{"formula": "Sc3Se2PtHf3", "sg": "Amm2", "xc": "ML-r2SCAN meta-GGA", "elastic constant C12 [GPa]": 85}
{"formula": "Y2ZnMnO6", "sg": "P2_1/c", "xc": "ML-r2SCAN+U", "elastic constant C12 [GPa]": 145}
{"formula": "Hf3Au2CuIn3", "sg": "P-62m", "xc": "ML-r2SCAN meta-GGA", "elastic constant C12 [GPa]": 96}
{"formula": "Zn3Be", "sg": "P63/mmc", "xc": "ML-r2SCAN meta-GGA", "elastic constant C12 [GPa]": 68}